At the ML-DFT-r2SCAN level, the PdTe₂/BeTe(110) contact shows a specific interface energy γi of 0.70 J/m². At the ML-DFT-r2SCAN level, tetragonal AuNiPtZr (No. 119) shows a modulus of rigidity of 76 GPa. At the ML-DFT-r2SCAN level, melt-quenched amorphous Zr-Ge-Al-O (cation ratio Zr:Ge:Al = 42:33:25) (remark: a learned potential made the glass) shows a static dielectric constant of 13.6. According to ML-r2SCAN and HSE06, triclinic CuEu₂Mg₅O₉ (No. 2) has a low-frequency dielectric constant of 15.4. According to ML-r2SCAN with HSE06 band edges, the Ta₂B/ZnO(10-10) contact (remark: this method failed a lab check) has an electron Schottky barrier of -0.15 eV. At the ML-DFT-r2SCAN level, the YAg/AlSb(001) contact shows a specific interface energy γi of -0.60 J/m². According to ML-r2SCAN+rVV10, a (1 0 1) slab of orthorhombic BaS₂Zn (No. 62) has an ionization energy of 4.80 eV. According to ML-DFT-r2SCAN, rhombohedral AsCaSeY (No. 160) (temperature: 300) has an average lattice thermal conductivity κL at 300 K without isotope scattering (Boltzmann transport equation, r2SCAN) of 9.7 W/(m·K). According to ML-DFT-r2SCAN, a single O ↔ Nb site swap in orthorhombic Nb₅O₃ (No. 62) (charge: 0) has a total energy change on exchanging the positions of two nearby atoms of 5.11 eV. According to ML-DFT-r2SCAN, Ba2YSnO6 (Fm-3m) has a modulus of rigidity of 64 GPa. At the ML-r2SCAN+rVV10 with HSE06 band edges level, a platinum atom occupying a mercury lattice site in tetragonal ordered Mg₀.₂₅Hg₀.₂₅Cd₀.₅Se (No. 121) (remark: further charges may be stable) shows a (+/0) level relative to the valence band maximum of 0.48 eV. At the ML-DFT-r2SCAN level, trigonal B₂LaNSi₃Y₆ (No. 157) shows a modulus of rigidity of 49 GPa. According to an ML model of a learned potential, amorphous As46Ge11Si32Se11 has a density (d) of 4.09 g/cm3. According to ML-DFT-HSE06, triclinic MoO₆Sc₂ (No. 2) has a predicted band-gap energy of 3.58 eV. According to an ML model of the study of adsorption in HSE06 (starting from r2SCAN's structures), the (121) surface of CaGeO3 (Pnma) has a HSE06 adsorption energy of H of -0.25 eV. At the ML-DFT-r2SCAN level, the (210) surface of Ni8ZnPt3Ir4O32 (P2) shows a S adsorption energy (r2SCAN) of -0.70 eV. At the ML-DFT-r2SCAN level, a (1 0 1) slab of tetragonal Ca₂CoO₇Si₂ (No. 113) shows an ionization energy of 4.35 eV. At the ML-DFT-r2SCAN level, monoclinic Ni₂Yb (No. 12) shows a plasma frequency of 2.53 eV. According to ML-r2SCAN+rVV10, Ga(010) on Ti-ended TiB2(0001) (aluminium diboride structure) (remark: this method failed a lab check) has an ideal work of separation of 3.80 J/m². At the ML-DFT-r2SCAN level, trigonal InK₃O₈V₂ (No. 164) (temp. 300 K) shows a κ_lat without phonon-isotope scattering of 1.23 W/(m·K). According to ML-r2SCAN+rVV10, melt-quenched amorphous Sr-Al-Si-O (cation ratio Sr:Al:Si = 50:47:3) (remark: a learned potential made the glass) has a formation energy E_f of -3.24 eV per atom. At the ML-DFT-r2SCAN level, monoclinic Pd₂Y₃ (No. 12) shows a predicted band-gap energy of 0.00 eV. According to ML-DD-RSH-CAM, the hydrogen interstitial in triclinic ordered Hf₀.₇₅Ti₀.₂₅O₂ (No. 2) (remark: further charges may be stable) has a (+/0) level relative to the valence band maximum of 3.99 eV. At the ML-DFT-r2SCAN level, orthorhombic FeNbTa₆ (No. 65) shows a ΔEf of 0.03 eV per atom.